Values estimated by a neural network for materials that may not exist (not calculations)

the cubic cesium hexachloroplumbate(IV) (110)/tetragonal tin dioxide (100) interface was studied in ML-r2SCAN+rVV10 with HSE06 band edges, where its valence-band offset (Cs2PbCl6 minus SnO2) equals 0.1 eV.
P63/mmc BaAgSb(10-10) on Pna21 CdP2(010) was studied in ML-r2SCAN+rVV10 with HSE06 band edges, where its valence-band offset (BaAgSb minus CdP2) equals 1.1 eV.